Machine-learning estimates, not calculations

1. diamond cubic Si in Fd-3m, interstitial Cu next to interstitial vanadium (V, which isn't a vacancy): ML-estimated DFT-HSE06 complex binding energy (Cu(i)¹⁺ + vanadium(i)¹⁺ ⇌ (Cu(i)-vanadium(i))²⁺, positive if bound) 0.09 eV
2. β-Ga2O3 in C2/m, Hf on Ga's site next to W on Ga's site: ML-predicted HSE06 binding energy (positive if they attract) (Hf_Ga(+1) + W_Ga(+1) → Hf_Ga–W_Ga(+2)) -0.31 eV